Machine-learning estimates, not calculations

With estimated HSE06, we obtain for the 1NN complex of the Ba-on-Hf substitution with S on the O sublattice in HfO2 (Pca21) (remark: shallow levels aren't counted) a -2/-3 charge-state transition energy above the VBM of 5.95 eV.
Calculations on the P-on-Al substitution and the O_i defect side by side in α-Al2O3 (R-3c) with ML-estimated HSE06 yield a neutral-state association energy of 4.09 eV.